{"compound": "amorphous In50W50 oxynitride with 39% N", "method": "ML-r²SCAN with HSE06's shift", "remark": "a learned potential made the glass; this method failed a lab check", "estimated Tauc gap [eV]": 2.89}